Estimates, from a fitted model

Al0.8Co4.74Fe1.58W0.88 sample notes — ML-estimated elastic constant C11 should be 224 GPa.